Formula, Symmetry, Theory, Bulk resistivity at room temperature [μΩ·cm]
Am7O36Ru14, Cmc21, ML-r2SCAN, 154
Co3Ta, I4/mmm, ML-PBEsol, 17.4